Approximate values from a learned model (not first-principles results)

compound & space group & theory & D(EF) [per eV per atom] \\
\hline
Sc2ZrZn2 & P4/mbm & ML-r2SCAN & 0.83 \\
Ba4Sr2Ca5Mg10 & C2/c & ML-r2SCAN & 0.90 \\
Hf3FeNi12 & P4/mmm & ML-r2SCAN & 0.213 \\
Nb2Pd3Ir3 & Pmmm & ML-r2SCAN & 0.547 \\
Ni3SnO6 & Cmmm & ML-r2SCAN & 0.169 \\
Sc2CrAl8 & P4/mmm & ML-r2SCAN & 0.321 \\
GaIrN4 & P21/c & ML-r2SCAN & 0.125 \\
Sr5N7 & P-62m & ML-r2SCAN & 0.287 \\